Estimates for ideal, clean interfaces

We ran estimated r²SCAN+rVV10 on the Ru (10-10)/RbErS2 (0001) interface (remark: this method failed a lab check: work of separation) and found that its work of separation (WoS) is 0.5 J m-2.
When Ce(111) on HfO2(110) (polar orthorhombic hafnia structure) is calculated with estimated r²SCAN+rVV10 (remark: this method failed a lab check: a work of adhesion's change between two substrates), the interfacial cleavage energy is 2 J m-2.
When the TiSe2 (0001)/PdGa (111) interface is calculated with estimated r²SCAN+rVV10, the work of separation (WoS) is 1.2 J m-2.
We ran estimated r²SCAN+rVV10 on the TaGe2 (0001)/NdSe (100) interface and found that its work of separation (WoS) is 1.8 J m-2.
We ran estimated r²SCAN+rVV10 on an Ag (001)/ZrSi (210) stack (remark: this method has passed no lab check, and failed one on pairs that react) and found that its interfacial cleavage energy is 2.1 J m-2.
We ran estimated r²SCAN+rVV10 on the WC (11-20)/LiC (101) interface (remark: this method failed a lab check: work of separation) and found that its work of separation (WoS) is 1.8 J m-2.
We ran estimated r²SCAN+rVV10 on the Os (0001)/ZrGe2 (001) interface and found that its work of separation (WoS) is 3.4 J m-2.
When the Ti5Se4 (110)/Al (100) interface is calculated with estimated r²SCAN+rVV10, the work of separation (WoS) is 1.2 J m-2.
We ran estimated r²SCAN+rVV10 on the NbIr (101)/MnGa (001) interface and found that its work of separation (WoS) is 4.3 J m-2.
We ran estimated r²SCAN+rVV10 on Im-3m Li(110) on P63/mcm Sc5Ge3(10-10) and found that its work of separation (WoS) is 1.7 J m-2.
We ran estimated r²SCAN+rVV10 on the MgBr2 (0001)/SrZnO2 (001) interface and found that its work of separation (WoS) is 0.4 J m-2.
When Cmcm Hf3AlN(021) on Pmmn Cu3Al(100) is calculated with estimated r²SCAN+rVV10, the work of separation (WoS) is 3.5 J m-2.
We ran estimated r²SCAN+rVV10 on the KZnF3 (110)/Na2Te (110) interface and found that its work of separation (WoS) is 0.9 J m-2.
When the PdGa (110)/SiO2 (001) [P41212] interface is calculated with estimated r²SCAN+rVV10 (remark: this method failed a lab check: work of separation), the work of separation (WoS) is 1.4 J m-2.
When the Ta (100)/SrIn2O4 (100) interface is calculated with estimated r²SCAN+rVV10 (remark: this method failed a lab check: work of separation), the work of separation (WoS) is 3.6 J m-2.
When the InGaP2 (001) [zincblende (100)]/Cu2HgGeS4 (001) interface is calculated with estimated r²SCAN+rVV10, the work of separation (WoS) is 1.2 J m-2.
We ran estimated r²SCAN+rVV10 on P6/mmm MgB2(10-11) on Fm-3m SrTe(100) (remark: this method failed a lab check: work of separation) and found that its work of separation (WoS) is 0.6 J m-2.
We ran estimated r²SCAN+rVV10 on the SrAl4O7 (100)/SrGeTeO6 (11-20) interface and found that its work of separation (WoS) is 1.7 J m-2.
When P6/mmm VB2(10-11) on P21/c As2S3(010) is calculated with estimated r²SCAN+rVV10 (remark: this method failed a lab check: work of separation), the work of separation (WoS) is 1 J m-2.
We ran estimated r²SCAN+rVV10 on P63/mmc Ti(10-11) on Pm-3n Mo3Ge(111) and found that its work of separation (WoS) is 4.9 J m-2.
We ran estimated r²SCAN+rVV10 on a Ni (001)/BeAl2O4 (101) stack (remark: this method failed a lab check: a work of adhesion's change between two substrates) and found that its interfacial cleavage energy is 1.6 J m-2.
When the BaNbO3 (100)/Al (110) interface is calculated with estimated r²SCAN+rVV10, the work of separation (WoS) is 1.4 J m-2.
We ran estimated r²SCAN+rVV10 on P21/c SrBiO3(010) on I-42d CdSnAs2(110) and found that its work of separation (WoS) is 1.5 J m-2.
We ran estimated r²SCAN+rVV10 on the Ru5Si3 (110)/CuBr (110) interface (remark: this method failed a lab check: work of separation) and found that its work of separation (WoS) is 1.8 J m-2.
When Pd(111) on Ta2B(101) (CuAl2 structure) is calculated with estimated r²SCAN+rVV10 (remark: this method has passed no lab check, and failed one on pairs that react), the interfacial cleavage energy is 4.9 J m-2.
We ran estimated r²SCAN+rVV10 on the CoSi2 (110)/B6As (01-12) interface (remark: this method failed a lab check: work of separation) and found that its work of separation (WoS) is 3.1 J m-2.
We ran estimated r²SCAN+rVV10 on Pnma LaAsTe(100) on P4mm PbTiO3(100) and found that its work of separation (WoS) is 1.4 J m-2.
When Pm-3m ScAl3(100) on Fdd2 Y3Ge5(001) is calculated with estimated r²SCAN+rVV10, the work of separation (WoS) is 2.6 J m-2.
When the Ta2Se (001)/CaTe (100) interface is calculated with estimated r²SCAN+rVV10 (remark: this method failed a lab check: work of separation), the work of separation (WoS) is 0.4 J m-2.
We ran estimated r²SCAN+rVV10 on the TmTl (110)/P (010) interface (remark: this method failed a lab check: work of separation) and found that its work of separation (WoS) is 1.6 J m-2.
When the HoHg (111)/Ru2B3 (10-11) interface is calculated with estimated r²SCAN+rVV10, the work of separation (WoS) is 3.4 J m-2.
When the Co2FeAl (110)/PtP2 (100) interface is calculated with estimated r²SCAN+rVV10 (remark: this method failed a lab check: work of separation), the work of separation (WoS) is 3.2 J m-2.